Estimated by a model fitted to DFT

- P4/mmm MnPt(001) on P31c Ge3N4(10-10): estimated r²SCAN+rVV10 (remark: this method failed a lab check: work of separation) W$_{sep}$ 3.01 J/m2
- LaRh(010) [Cmcm] deposited on Li$_{3}$NbO$_{4}$(110) [I-43m]: estimated r²SCAN+rVV10 (remark: this method failed a lab check: work of separation) W$_{sep}$ 0.96 J/m2
- Y(0001)/NbC(001) (rock salt structure): estimated r²SCAN+rVV10 (remark: this method has passed no lab check, and failed one on pairs that react) W$_{sep}$ 2.86 J/m2
- P42/mnm Ti2N(210) on Pnma LaAsTe(001): estimated r²SCAN+rVV10 (remark: this method failed a lab check: work of separation) W$_{sep}$ 1.77 J/m2
- Nb$_{3}$B$_{4}$(001) [Immm] deposited on TiSe$_{2}$(0001) [P-3m1]: estimated r²SCAN+rVV10 W$_{sep}$ 2.31 J/m2
- PtSi(011) [Pnma] deposited on BeSiN$_{2}$(100) [Pna2$_{1}$]: estimated r²SCAN+rVV10 (remark: this method failed a lab check: work of separation) W$_{sep}$ 2.31 J/m2
- Fm-3m Co2MnAl(100) on P-4m2 InGaAs2(112) [zincblende (110)]: estimated r²SCAN+rVV10 (remark: this method failed a lab check: work of separation) W$_{sep}$ 2.24 J/m2
- Ca$_{3}$SiO(001) [Pnma] deposited on ScPtSb(110) [F-43m]: estimated r²SCAN+rVV10 W$_{sep}$ 1.52 J/m2
- R-3m Bi(0001) on R-3m PtCoO2(0001): estimated r²SCAN+rVV10 W$_{sep}$ 2.42 J/m2
- Sb(0001)/TiAl-terminated Ti$_{3}$AlN(111) (antiperovskite structure): estimated r²SCAN+rVV10 (remark: this method has passed no lab check, and failed one on pairs that react) W$_{sep}$ 1.74 J/m2
- Nb$_{3}$Al$_{2}$C(100) [P4$_{1}$32] deposited on Ta$_{5}$B$_{6}$(010) [Cmmm]: estimated r²SCAN+rVV10 W$_{sep}$ 4.87 J/m2
- P6/mmm YSi2(10-10) on Pm-3m Ca3PN(110): estimated r²SCAN+rVV10 (remark: this method failed a lab check: work of separation) W$_{sep}$ 1.16 J/m2
- Ti$_{2}$C(100) [Fd-3m] deposited on Fe(100) [Im-3m]: estimated r²SCAN+rVV10 W$_{sep}$ 3.61 J/m2
- Ca$_{3}$PN(110) [Pm-3m] deposited on AgCuS(010) [Cmcm]: estimated r²SCAN+rVV10 W$_{sep}$ 1.03 J/m2
- Ti$_{6}$Ge$_{5}$(011) [Ibam] deposited on Mo$_{2}$N(100) [I4$_{1}$/amd]: estimated r²SCAN+rVV10 W$_{sep}$ 3.54 J/m2
- TiC(100) [Fm-3m] deposited on Ir$_{2}$Si(001) [Pnma]: estimated r²SCAN+rVV10 W$_{sep}$ 2.9 J/m2
- Ni(110) [Fm-3m] deposited on YZn(100) [Pm-3m]: estimated r²SCAN+rVV10 W$_{sep}$ 4.4 J/m2
- Fm-3m PbSe(100) on P63mc MgTe(10-10): estimated r²SCAN+rVV10 W$_{sep}$ 0.42 J/m2
- PtSi(101) [Pnma] deposited on Mo$_{2}$B(101) [I4/mcm]: estimated r²SCAN+rVV10 W$_{sep}$ 3.72 J/m2
- rhombohedral ScAlCO(01-12) deposited on cubic Tl2PtCl6(110): estimated r²SCAN+rVV10 W$_{sep}$ 1.03 J/m2
- YH$_{2}$(111) [Fm-3m] deposited on PdHg(111) [P4/mmm]: estimated r²SCAN+rVV10 W$_{sep}$ 2.04 J/m2
- TaB$_{2}$(10-11) [P6/mmm] deposited on Li$_{3}$As(0001) [P6$_{3}$/mmc]: estimated r²SCAN+rVV10 (remark: this method failed a lab check: work of separation) W$_{sep}$ 1.18 J/m2
- CuTe(001) [Pmmn] deposited on ZrSi$_{2}$(021) [Cmcm]: estimated r²SCAN+rVV10 W$_{sep}$ 0.42 J/m2
- Fe(100) [Im-3m] deposited on Ir$_{2}$P(111) [Fm-3m]: estimated r²SCAN+rVV10 W$_{sep}$ 3.73 J/m2
- FeSn(10-10) [P6/mmm] deposited on BaMgF$_{4}$(010) [Cmc2$_{1}$]: estimated r²SCAN+rVV10 (remark: this method failed a lab check: work of separation) W$_{sep}$ 0.26 J/m2
- Cmcm Ta3N5(001) on P-3m1 AgScSe2(0001): estimated r²SCAN+rVV10 W$_{sep}$ 1.4 J/m2
- Pnma Pt3Ge2(100) on Fm-3m Ca(111): estimated r²SCAN+rVV10 W$_{sep}$ 3.2 J/m2
- Co$_{2}$MnSi(110) [Fm-3m] deposited on LiO(11-20) [P6$_{3}$/mmc]: estimated r²SCAN+rVV10 (remark: this method failed a lab check: work of separation) W$_{sep}$ 2.68 J/m2
- NdB$_{6}$(111) [Pm-3m] deposited on Ba$_{3}$Nb$_{2}$O$_{8}$(0001) [R-3m]: estimated r²SCAN+rVV10 (remark: this method failed a lab check: work of separation) W$_{sep}$ 0.83 J/m2
- FePt(100) [P4/mmm] deposited on MoS$_{2}$(0001) [P6$_{3}$/mmc]: estimated r²SCAN+rVV10 (remark: this method failed a lab check: work of separation) W$_{sep}$ 1.54 J/m2
- ZrMo$_{2}$(110) [Fd-3m] deposited on CoSi(110) [P2$_{1}$3]: estimated r²SCAN+rVV10 W$_{sep}$ 4.57 J/m2
- TaB$_{2}$(10-12) [P6/mmm] deposited on NaCl(100) [Fm-3m]: estimated r²SCAN+rVV10 (remark: this method failed a lab check: work of separation) W$_{sep}$ 0.69 J/m2